A fitted model's guesses for known or invented materials (not calculations):

We ran ML-r²SCAN+rVV10 with HSE06 band edges on Fm-3m NiSi2(111) on Pmc21 AlGaN2(100) [wurtzite (11-20)] (remark: this method failed a lab check) and found that its n-type SBH is 1.51 eV.
When half-Heusler LiZnP (110) covered by orthorhombic CuTe (001) is calculated with ML-r²SCAN+rVV10 with HSE06 band edges (remark: this method failed a lab check), the n-type SBH is 1.68 eV.
We ran ML-r²SCAN+rVV10 with HSE06 band edges on Pm-3m FeRh(100) on P41212 SiO2(101) (remark: this method failed a lab check) and found that its n-type SBH is 3.11 eV.
We ran ML-r²SCAN+rVV10 with HSE06 band edges on cubic SrS (100) covered by cubic LaS (100) (remark: this method failed a lab check) and found that its n-type SBH is 0.21 eV.
When P6222 NbSi2(0001) on P63/m Si3N4(10-10) is calculated with ML-r²SCAN+rVV10 with HSE06 band edges (remark: this method failed a lab check), the n-type SBH is 3.52 eV.
When grossite CaAl4O7 (11-1) covered by hexagonal Ti2AlC (0001) is calculated with ML-r²SCAN+rVV10 with HSE06 band edges (remark: this method failed a lab check), the n-type SBH is 1.03 eV.
When Fm-3m Au(111) on Fm-3m BaO(100) is calculated with ML-r²SCAN+rVV10 with HSE06 band edges (remark: this method failed a lab check), the n-type SBH is 2.29 eV.
We ran ML-r²SCAN+rVV10 with HSE06 band edges on trigonal Ho2O2Se (0001) covered by L21 Co2FeAl (111) (remark: this method failed a lab check; 4f levels left out) and found that its n-type SBH is 1.23 eV.
When tetragonal CaHI (001) covered by δ-NbN (100) is calculated with ML-r²SCAN+rVV10 with HSE06 band edges (remark: this method failed a lab check), the n-type SBH is 0.31 eV.
When rock-salt MgO (100) covered by B2 YAg (111) is calculated with ML-r²SCAN+rVV10 with HSE06 band edges (remark: this method failed a lab check), the n-type SBH is 1.99 eV.
We ran ML-r²SCAN+rVV10 with HSE06 band edges on cubic BAs (110) covered by tetragonal WSi2 (001) (remark: this method failed a lab check) and found that its n-type SBH is 1.41 eV.
We ran ML-r²SCAN+rVV10 with HSE06 band edges on rhombohedral RbNdSe2 (10-14) covered by hexagonal Be (10-10) (remark: this method failed a lab check; 4f levels left out) and found that its n-type SBH is 0.81 eV.
We ran ML-r²SCAN+rVV10 with HSE06 band edges on Fm-3m Co2FeAl(110) on Pnma SrHfO3(001), fit 2 (remark: this method failed a lab check) and found that its n-type SBH is 1.78 eV.
When cubic BaSe (100) covered by cubic ScSb (100) is calculated with ML-r²SCAN+rVV10 with HSE06 band edges (remark: this method failed a lab check), the n-type SBH is 0.96 eV.
We ran ML-r²SCAN+rVV10 with HSE06 band edges on P42/mnm MoO2(100) on Cmce Ba5Sb4(201) (remark: this method failed a lab check) and found that its n-type SBH is 0.56 eV.
We ran ML-r²SCAN+rVV10 with HSE06 band edges on tetragonal TeO2 (100) covered by cubic FeNi3 (100) (remark: this method failed a lab check) and found that its n-type SBH is 2.01 eV.